A fitted model's guesses:

Calculations on amorphous Si95Y5 oxynitride with 9% N with ML-r2SCAN (remark: a learned potential made the glass) yield an E_form of -2.7 eV per atom.